These calculated values have been blurred a little, so none is exact.

If you need the minimum energy found with respect to the nearest pair for charge 0 and defect–defect distance 5.68 Å for a defect pair of a substitutional tin dopant and a substitutional tin dopant (Sn_Ge–Sn_Ge) in Ge (germanium), approximate DFT (r2SCAN) gives about -0.12 eV.
If approximate DFT (r2SCAN) is used for Al on Si's site next to N on O's site in ZrSiO4 (I41/amd), the resulting minimum energy found with respect to the nearest pair for charge -2 and defect–defect distance 3.56 Å is -0.72 eV.
The minimum energy found with respect to the nearest pair for charge 0 and defect–defect distance 3.45 Å obtained with approximate DFT (r2SCAN) for a defect pair of germanium-site arsenic and oxygen-site nitrogen (As_Ge–N_O) in rutile germanium(IV) oxide is about 0.41 eV.
If you need the minimum energy found with respect to the nearest pair for charge +1 and defect–defect distance 3.91 Å for C on Si's site next to O on N's site in beta-Si3N4 (P63/m), approximate DFT (r2SCAN) gives about 1.9 eV.
Note on a defect pair of a substitutional selenium dopant and a substitutional zinc dopant (Se_Si–Zn_Si) in Si (elemental silicon): minimum energy found with respect to the nearest pair for charge 0 and defect–defect distance 3.85 Å with approximate DFT (r2SCAN) is about 1.2 eV.
[approximate DFT (r2SCAN)] The minimum energy found with respect to the nearest pair for charge -1 and defect–defect distance 3.23 Å for a defect pair of zinc-site silver and oxygen-site sulfur (Ag_Zn–S_O) in ZnO (zinc monoxide) is 0.07 eV.
Evaluating the minimum energy found with respect to the nearest pair for charge +1 and defect–defect distance 4.54 Å for a defect pair of gallium-site indium and nitrogen-site sulfur (In_Ga–S_N) in GaN (gallium mononitride) with approximate DFT (r2SCAN) gives about -0.2 eV.
According to approximate DFT (r2SCAN), the minimum energy found with respect to the nearest pair for charge -4 and defect–defect distance 4.5 Å for Ca on Ga's site next to a vacancy of Ga in wurtzite GaN (P63mc) (remark: Ca_Ga–v_Ga(-4) may not be converged; Ca_Ga–v_Ga can rearrange into a lower defect) equals -0.18 eV.
